According to ML-r2SCAN, Pd3SnSr2 (R-3m) has an absorption cross section per unit volume of a small sphere in water from 400 to 700 nm of 29 μm²/μm³.